## BaW₂TeO₉ (#4), interstitial H atom
ML-DFT-HSE06 results
remark: further charges may be stable
(+/0) thermodynamic transition level above the valence band edge: 3.5 eV

## amorphous As-Sb-Se (23 at.% Sb and 22 at.% Se, balance As)
ML-DFT-r2SCAN results
remark: a learned potential made the glass
DC dielectric constant: 23

## Ra₃Sb₆O₁₁ (#164)
ML-DFT-r2SCAN results
average linear thermal expansivity at T = 300 K: 13 ppm/K

## CaHo₂S₄ (#65)
ML-r2SCAN+rVV10 results
modulus of elasticity in shear: 38 GPa

## LaCoGe2 (Cmcm), La migration by the vacancy mechanism, path: the easiest
ML-r2SCAN on a learned potential's paths results
activation barrier for hopping: 2.7 eV

## Ga₃InN₄ (010) surface (#8)
ML-DFT-r2SCAN results
IP: 5.6 eV

## crystalline NbZrC₂ on an a-Al₂O₃ substrate, interfacial oxygen 2 nm⁻²
ML-DFT-r2SCAN results
remark: a learned potential made the glass; this method failed a lab check
effective work function: 5.3 eV

## CePt₂Sb₂ (#129)
ML-DFT-r2SCAN results
estimated energy band gap: 0.0 eV

## Ca₂AuIrO₆ (#12)
ML-DFT-r2SCAN results
plasma energy: 1.1 eV

## PdScAlTe₅ (#10)
ML-r2SCAN+rVV10 results
bulk modulus B: 33 GPa

## Sr₀.₅Ca₀.₅ZrO₃–AgNb₀.₂₅Sb₀.₇₅O₃ heterointerface grown on SrTiO₃(001)
an ML model of a dielectric-dependent hybrid+SOC results
remark: this method failed a lab check
valence band step from AgNb₀.₂₅Sb₀.₇₅O₃ to Sr₀.₅Ca₀.₅ZrO₃: -0.9 eV

## Ga₄SnSe₂S₆ (#8)
ML-r2SCAN+rVV10 results
bulk modulus B: 39 GPa